Output of a DFT surrogate:

We ran ML-r2SCAN meta-GGA on the (001) surface of La₃GaOSe₅ (Pnma) and found that its ionization energy is 6.1 eV.

We ran ML-r²SCAN+rVV10 with HSE06 band edges on P4/nmm BaHCl(001) on Pbam PbZrO3(001) and found that its barrier height for holes going from BaHCl to PbZrO₃ is -0.1 eV.

When Mg₅Nb₃RuW (Cm) is calculated with ML-r2SCAN meta-GGA, the predicted band-gap energy is 0.0 eV.

When amorphous 36.1Al₂O₃–42.2SiO₂–21.8TiO₂ (mol%) is calculated with an ML model of a learned potential, the volumetric mass density is 2.8 g/cm³.

When Sb(N3)Cl4 (P21/c) is calculated with ML-r²SCAN+rVV10, the hole effective mass m_p* is 8 m₀.

We ran ML-r²SCANh on Cu₂Al₂TeS₃ (C2) (remark: without LO-TO splitting) and found that its highest-frequency Γ mode without LO–TO splitting is 437 1/cm.

When Ba₂H₃I (P3̄m1) is calculated with ML-r2SCAN meta-GGA (remark: without LO-TO splitting), the highest-frequency Γ mode without LO–TO splitting is 906 1/cm.

We ran ML-r2SCAN meta-GGA on H₂Sr₂V₄O₁₃ (I4/mmm) and found that its electron effective mass is 5 m₀.

When Y₃Zr on a HfO₂ substrate is calculated with ML-r2SCAN meta-GGA (remark: a learned potential made the glass; this method failed a lab check), the effective gate work function φ_m,eff is 3.3 eV.

When RbAgMgS₂ (Cmme) is calculated with ML-r²SCAN+rVV10, the compression modulus is 30 GPa.

We ran ML-r2SCAN meta-GGA on Cu₃Se₂ deposited on Si (001), with Hf segregation and found that its interfacial energy γ is 0.3 J/m2.

When CrSn₃Te₅ (P3m1) is calculated with ML-r²SCAN+rVV10, the compression modulus is 34 GPa.

When TaMoN on ZnO(0001) is calculated with ML-r2SCAN meta-GGA, the interfacial energy γ is -2.8 J/m2.

When PbHf0.25Ge0.75O3/Ba0.5Sr0.5TiO3 on NaSbO3(001) is calculated with an ML model of a dielectric-dependent hybrid + SOC (remark: this method failed a lab check), the barrier height for holes going from PbHf₀.₂₅Ge₀.₇₅O₃ to Ba₀.₅Sr₀.₅TiO₃ is 0.6 eV.

We ran ML-r²SCAN+rVV10 on WAsI (P6₃mc) and found that its compression modulus is 45 GPa.

When the (022̄1) surface of Bi₂₅RuO₄₀ (R3) is calculated with ML-r2SCAN meta-GGA, the ionization energy is 4.5 eV.

We ran ML-r2SCAN meta-GGA on amorphous Si₄₀H₄₂O₁₈ (1.941 g/cm3) (remark: a learned potential made the glass) and found that its static k value is 6.5.

When I4/mmm ZrH2(101) on Fm-3m ZrO2(111) is calculated with ML-r²SCAN+rVV10 with HSE06 band edges (remark: this method failed a lab check), the n-type Schottky barrier is 0.9 eV.

We ran an ML model of a dielectric-dependent hybrid + SOC on β-Al0.25In0.5Ga1.25O3/β-Al0.75In0.5Ga0.75O3 on β-In0.25Ga1.75O3(001) (remark: this method failed a lab check) and found that its barrier height for electrons going from β-Al₀.₂₅In₀.₅Ga₁.₂₅O₃ to β-Al₀.₇₅In₀.₅Ga₀.₇₅O₃ is 0.2 eV.

We ran ML-r2SCAN meta-GGA on HfTiIr₂Se₄O₄ (P6̄2m) and found that its predicted band-gap energy is 0.0 eV.

We ran ML-r2SCAN meta-GGA on YPt8Cu4 (I4/mmm) and found that its E_f is -0.4 eV per atom.

We ran an ML model of a dielectric-dependent hybrid + SOC on Sr0.5Ca0.5HfO3/Ba0.5Pb0.5Zr0.75Ti0.25O3 on KNbO3(001) (remark: this method failed a lab check) and found that its barrier height for holes going from Sr₀.₅Ca₀.₅HfO₃ to Ba₀.₅Pb₀.₅Zr₀.₇₅Ti₀.₂₅O₃ is -1.2 eV.

When I4/mcm W5Si3(100) on P63/mmc La(0001) is calculated with ML-r²SCAN+rVV10 (remark: this method failed a lab check), the ideal work of separation (W_sep) is 2.8 J/m2.

When BaCaLa₄C₄ (P4/nbm) is calculated with ML-HSE06 hybrid DFT, the predicted band-gap energy is 0.0 eV.